Please note that all values here are machine-learned estimates of the indicated method's results, not actual calculations or measurements. Some random noise has been added.

Surrogate r2SCAN+rVV10 | the Ga(010)/Al2O3(01-12) (corundum structure) boundary decorated with 5.1 O atoms per square nanometre (remark: this method failed a lab check: a work of adhesion's change between two substrates) | work of separation | 1.64 J/m²
Note on Cu(111) on bixbyite-type Y2O3(110) with 1/2 ML of C between them (remark: not checked against measurements): relaxed separation energy per unit area with surrogate r2SCAN is 0.82 J/m2.
Q: What is the surrogate HSE06 defect binding energy (pair and separate parts all uncharged, positive means bound) for the 1NN complex of a single C interstitial with the Mn interstitial in fluorite CaF2? A: 6.8 eV.
The surrogate HSE06 value of the defect binding energy (pair and separate parts all uncharged, positive means bound) for the first-neighbour pair formed by Bi occupying one As site and H at an interstitial site in AlAs is about 0.7 eV.
Density functional theory with surrogate r2SCAN puts the best-site segregation energy (interface minus semiconductor interior) for a single Ti interstitial at the buried interface of Li-covered Si(001) (remark: an idealized interface) at about -0.6 eV.
Applied to interstitial Pd immediately neighbouring Li at a site normally held by In in zinc-blende InP (remark: all defects neutral), surrogate HSE06 gives the defect-defect binding energy as 1.46 eV.
The short answer is that the surrogate r2SCAN interface segregation energy for one C atom in place of a host Ge atom at the interface that Ge(111) forms with C49-TiSi2 (remark: an idealized interface) is about -0.91 eV.
Going by surrogate HSE06, the pair binding energy (energy of the isolated neutral defects minus that of the neutral pair) for Na at a site normally held by Hf as a nearest neighbour of one P atom in place of a host O atom in hafnon, HfSiO4 should be about 5.5 eV.
This section concerns the Na-on-Ti substitution directly beside Li at an interstitial site in TiO2 (P42/mnm), whose neutral-pair binding energy (positive when the pair is more stable than its separate neutral parts) in surrogate HSE06 is 3.2 eV.
The interfacial dopant segregation energy for interstitial Zr in the interfacial region of IrSi/Si(110) (remark: an idealized interface), according to surrogate r2SCAN, is -1.6 eV.
For the binding energy (drop in energy from two distant neutral defects to one neutral pair) for the nearest-neighbour configuration of Au substituting for Si and a vacancy on the Zr sublattice in ZrSiO4 (I41/amd), the surrogate HSE06 value is 2.5 eV.
The binding energy (neutral pair relative to its separate neutral parts, positive if bound) for interstitial Zr directly beside one Zn atom in an interstitial position in SnO, according to surrogate HSE06, is 0.4 eV.
Going by surrogate r2SCAN, the interface segregation energy (lowest-energy interface site minus semiconductor bulk site) for substitutional C at the interface that Si(001) forms with YSb (remark: an idealized interface) should be -0.19 eV.
For the As_Si substitutional defect at the interface that Si(001) forms with amorphous Ga0.7La0.3O1.5 (remark: an idealized interface; a learned potential made the glass), surrogate r2SCAN gives the bulk-to-interface segregation energy as -0.56 eV.
With the surrogate HSE06 functional, the pair binding energy (neutral charge states, negative if unbound) for a defect pair in ZnS with H substituting for S next to interstitial Mn works out to 2.89 eV.
In the case of the GdSi2 (ThSi2 type)/Si(110) interface with one Zn atom in an interstitial position (remark: an idealized interface), the interfacial segregation energy (energy at the preferred interface site, taking the semiconductor interior as zero) from surrogate r2SCAN is -2.37 eV.
Question: For a defect pair in zinc-blende AlAs with one Ni atom in place of a host Al atom next to the V_As defect, what is the binding energy (cost of moving the two defects far apart, all species neutral) in surrogate HSE06? Answer: about 1.0 eV.
